# Output of a DFT surrogate for materials that may not exist

We ran ML-r2SCAN+rVV10 on P63mc BeO(10-10) on R3c BaB2O4(11-20) (remark: this method failed a lab check) and found that its separation work is 0.99 J/m2.
When a WB2(0001) (P63/mmc) contact to In6S7(001) (P21/m) is calculated with ML-r2SCAN+rVV10 with HSE06 band edges (remark: this method failed a lab check), the n-type Schottky barrier height is 0.08 eV.
When a film of B(10-11) (R-3m) on AgAlO2(10-10) (P63/mmc) is calculated with ML-r2SCAN+rVV10 (remark: this method failed a lab check), the separation work is 2.47 J/m2.
When AlGaAs2 with an Al0.8Er0.2O1.5 overlayer is calculated with ML-r2SCAN with hybrid band edges (remark: a learned potential made the glass; this method failed a lab check; 4f levels left out), the electron tunneling barrier is 1.42 eV.
We ran ML-r²SCAN on Co1 Fe1 Hf1 Sn1 [No. 216] and found that its electron-phonon resistivity at 300 K is 16.0 μΩ cm.
When a β-AlGa0.75In0.25O3/β-Al1.5In0.25Ga0.25O3 heterostructure (substrate: β-Al0.5Ga1.5O3(010)) is calculated with an ML model of a dielectric-dependent hybrid with spin–orbit coupling (remark: this method failed a lab check), the hole barrier from β-AlIn0.25Ga0.75O3 into β-Al1.5In0.25Ga0.25O3 is 0.12 eV.
When the (100) surface of SrCa2Ti2O7 [P42/mnm] is calculated with ML-r²SCAN, the surface energy per unit area is 1.17 J/m2.
We ran ML-r²SCAN on TiCuIrGa [R-3m] and found that its modulus of elasticity in shear is 42.8 GPa.
We ran ML-r2SCAN+rVV10 on Au1 I2 Rb3 [No. 164] and found that its estimated band gap is 3.42 eV.
We ran ML-r²SCAN on O12 Pt4 Sr3 [No. 12] and found that its electron-phonon resistivity at 300 K is 97 μΩ cm.
When a Rh(110) contact to ML InSe is calculated with ML-r2SCAN+rVV10 with HSE06 band edges (remark: this method failed a lab check), the n-type Schottky barrier height is 0.70 eV.
When an Al0.75In0.25P/Al0.5625Ga0.4375As0.9375P0.0625 heterostructure (substrate: GaAs(001)) is calculated with ML-HSE06 with spin–orbit coupling (remark: this method failed a lab check), the hole barrier from In0.25Al0.75P into Al0.5625Ga0.4375As0.9375P0.0625 is -0.50 eV.
We ran ML-r2SCAN+rVV10 on a film of PtO2(110) (Pnnm) on HfSiO4(110) (I41/amd) (remark: this method failed a lab check) and found that its separation work is 1.54 J/m2.
When K2Te(110) (Fm-3m)/InGaAs2(112) (P-4m2) [zincblende (110)] is calculated with ML-r2SCAN+rVV10 with HSE06 band edges, the hole barrier from K2Te into InGaAs2 is -1.24 eV.
When the interface between CaAg and β-Ga2O3(001) is calculated with ML-r2SCAN with HSE06 band edges (remark: this method failed a lab check), the n-type Schottky barrier height is -0.05 eV.
We ran ML-r²SCAN on La1 Mn1 O4 Sr1 [No. 107] and found that its modulus of elasticity in shear is 73 GPa.